- ZrIrCuSn (space group F-43m): ML-HSE estimated band gap 0.3 eV
- hexagonal MoS2(0001)/hexagonal MgTe(10-10) interface, fit 3: ML-r2SCAN+rVV10 (remark: this method failed a lab check) interface separation energy 0.2 J/m2